Surrogate-model predictions for possibly hypothetical materials

[ML-r²SCAN] Li3MgBe14Si3P15 (space group P-1): bulk modulus = 85 GPa